Surrogate-model predictions

| compound | system | functional | remark | result |
|---|---|---|---|---|
| AlN | S$_{\mathrm{N}}$-W$_{\mathrm{Al}}$ pair | ML-HSE06 | shallow levels aren't counted | transition level above valence band (+4/+3) 1.03 eV |
| GaP | Al$_{\mathrm{Ga}}$-Ba$_{\mathrm{Ga}}$ pair | ML-HSE06 | shallow levels aren't counted | transition level above valence band (0/-1) 0.57 eV |